Surrogate-model predictions for materials that may not exist (not first-principles results)

Cr (Im-3m), dilute Co solute / ML-DFT-r2SCAN / solution energy relative to the elemental solute 0.55 eV